Surrogate-model predictions

estimated HSE06 predicts that a complex of substitutional F on the O site and the Li_Si substitutional defect at nearest-neighbour separation in α-quartz SiO2 [P3221] has a binding energy of the pair in charge state +2 of 1.37 eV.

estimated r2SCAN predicts that the Sc_Be-V_Be pair, q = -1 in wurtzite BeO has a migration barrier of 2.28 eV.